Ga4As3P in P-43m, Au on Ga's site by an ML model of the study of a defect (r2SCAN, against HSE06's band edges) (remark: further charges may be stable) → defect's formation energy in mid-gap, under the growth that favours it 1.43 eV
junction between AlSb0.9375As0.0625 and Al0.125Ga0.875As0.3125Sb0.6875 on a (001) GaAs0.0625Sb0.9375 substrate by ML-HSE06 with spin–orbit coupling (remark: this method failed a lab check) → electron barrier from the first layer into the second -0.61 eV
amorphous Lu56Bi24Al20 oxide by ML-r2SCAN+rVV10 (remark: a learned potential made the glass) → density 8.22 g/cm³
TiN(100)/WO3(001) stack by ML-r2SCAN+rVV10 with HSE06 band edges (remark: this method failed a lab check) → electron barrier -0.75 eV
R3m MoS2(0001) on I4/mmm CaO2(001) by ML-r2SCAN+rVV10 (remark: this method failed a lab check) → work of separation 0.35 J/m²
R-3m B6P(0001) on P63/mmc MoS2(0001) by ML-r2SCAN+rVV10 with HSE06 band edges → valence offset (film less substrate) -1.64 eV
Ag2RuPtO2F6 in P21 by ML-r2SCANh → formation energy -1.38 eV/atom
TiYSiOx glass (Ti:Y:Si = 35:34:31) by an ML model of a learned potential → density 4.03 g/cm³
triclinic Ag32O16OsTe7V16 in P1, no. 1 by ML-r2SCANh → estimated band gap 0.31 eV
Cr(110)/zinc blende-structured SiC(110) by ML-r2SCAN+rVV10 with HSE06 band edges → electron barrier 0.51 eV
orthorhombic tantalum phosphide Ta3P in Cmcm, no. 63 by ML-r2SCAN → phonon-limited resistivity at 300 K 49 μΩ cm
tetragonal lanthanum manganese platinum germanide La2MnPt4Ge3 in P-4m2, no. 115 by ML-r2SCAN → plasma frequency 2.82 eV
monoclinic lanthanum chromium sulfide La2CrS6 in C2/c, no. 15 by ML-r2SCAN → hole mass 1.51 m_e
orthorhombic sodium magnesium manganese fluoride Na2MgMnF6 in Pna21, no. 33 by ML-r2SCAN+U → bulk modulus 68 GPa
SiAlGeOx glass (Si:Al:Ge = 45:45:10) by ML-r2SCAN+rVV10 (remark: a learned potential made the glass) → Young's modulus 86 GPa
tetragonal scandium manganese sulfide Sc8MnS4 in I4/m, no. 87 by ML-r2SCAN → phonon-limited resistivity at 300 K 85 μΩ cm
glassy Fe–Al–B–C (54 at.% Fe, 12 at.% Al, 27 at.% B and 7 at.% C) by ML-r2SCAN (remark: a learned potential made the glass) → density 6.28 g/cm³
NbTlF6 in P-1, (110) surface, from the bulk band edges by ML-r2SCAN+U → ionization energy 8.52 eV
amorphous Ta76Ba18Ge6 oxide by ML-r2SCAN with HSE06's shift (remark: a learned potential made the glass; this method failed a lab check) → estimated Tauc gap 4.78 eV
trigonal yttrium scandium nitride YSc2N3 in P-3m1, no. 164, Mg-on-Y substitution (MgY), at the chemical potential limit most favorable to the defect by ML-r2SCAN with HSE06 band edges (remark: further charges may be stable) → formation energy with Fermi level in mid gap 0.74 eV
Cr3(PO4)2 in P21/c by ML-HSE06 → estimated band gap 3.85 eV
orthorhombic NbCr intermetallic in Cmmm, no. 65, (100) surface plane by an ML model of the study of adsorption in HSE06 (starting from r2SCAN's structures) → adsorption energy of CO by HSE06 -2.73 eV
Ge–P–Se glass (22 at.% Ge, 11 at.% P and 67 at.% Se) by ML-r2SCAN+rVV10 (remark: a learned potential made the glass) → density 3.98 g/cm³
trigonal aluminum zinc platinum oxide Al2Zn7Pt2O14 in P-3m1, no. 164 by ML-DD-RSH-CAM → estimated band gap 4.43 eV